Machine-learning estimates, not calculations

estimated HSE06 gives K on Ti's site next to interstitial Co in rutile (TiO2) (remark: shallow levels aren't counted) a distance of the +3/+2 level below the conduction band of 2.97 eV.

estimated r2SCAN predicts that Sb on the Ir site paired with a Ir vacancy in Ir (fcc) has a rate-limiting migration barrier of 2.46 eV.

ML-HSE06 gives the V_Ga-V_In pair in crystalline InGaZnO4, with Ga and Zn ordered in rows (remark: shallow levels aren't counted) a 0/-2 ionization level above the VBM of 1.48 eV.

surrogate HSE06 predicts that a nearest-neighbor pair of interstitial manganese and germanium replacing a zirconium atom in monoclinic ZrO2 (space group P21/c) has a binding energy (positive if they attract) (between neutral defects) of 0.94 eV.

surrogate r2SCAN predicts that Sb_int(+1) in SiO2 (α-quartz) has a migration barrier of 0.56 eV.

surrogate HSE06 hybrid DFT predicts that a defect pair of a vanadium substitutional on Si and a Ba substitutional on C in 4H-carborundum (space group P63mc) (remark: shallow levels aren't counted) has a charge-state transition level (0/+1) referenced to the VBM of 1.4 eV.

surrogate HSE06 predicts that the nearest-neighbour configuration of P occupying one O site and the Mo-on-Hf substitution in monoclinic HfO2 (space group P21/c) has a binding energy at E_F = the host's own trapped hole's level of -3.78 eV.

ML-predicted HSE06 predicts that In substituting for Ga next to Li replacing a Ga atom in β-Ga2O3 has a binding energy (positive if they attract) (between neutral defects) of 0.08 eV.

estimated r2SCAN predicts that the interstitial Fe atom in charge state +3 in GaN (space group P63mc) (wurtzite) has an activation energy for migration of 1.51 eV.

ML-r2SCAN predicts that La substituting Al and migrating via a Al vacancy in charge state -3 in zinc-blende AlAs has a migration enthalpy of 2.35 eV.

ML-predicted HSE06 predicts that one Si atom in an interstitial position immediately neighbouring one Li atom in an interstitial position in c-Si (remark: shallow levels aren't counted) has a position of the +3/+1 level above the VBM of 0.13 eV.

estimated HSE06 predicts that a complex of molybdenum substituting for boron and a chlorine interstitial in BN (space group F-43m) has a fixed-charge binding energy (q = +4) of -1.68 eV.

ML-estimated HSE06 predicts that the Al_Ge-Sc_Ge pair in rutile GeO2 (remark: shallow levels aren't counted) has a ε(-1/-2) referenced to the valence band edge of 1.16 eV.

estimated HSE06 gives the nearest-neighbour pair of S occupying one N site and the Y_Al substitutional defect in wurtzite AlN (space group P63mc) an energy gain upon S_N(0) + Y_Al(0) → S_N–Y_Al(0) of 0.17 eV.

surrogate HSE06 predicts that the Mg-on-Y substitution as a nearest neighbour of C at a site normally held by Y in cubic Y2O3 (space group Ia-3) has a binding energy of the pair in charge state -4 of -0.15 eV.

ML-HSE06 predicts that the Hf_Be-Te_O complex in wurtzite BeO (remark: shallow levels aren't counted) has an energy of the 0/-2 transition above the valence band top of 8.51 eV.